Estimates from a network trained on simulations for real and hypothetical materials (not first-principles results):

compound & symmetry & method & remark & result \\
\hline
TaRhSc$_2$ & P2/m, no. 10 & ML-r²SCAN & - & G 47.4 GPa \\
Ag$_5$(PO$_4$)Se & P4/nmm, no. 129 & ML-r²SCAN & without LO-TO splitting & highest-frequency Γ mode without LO–TO splitting 1006 1/cm \\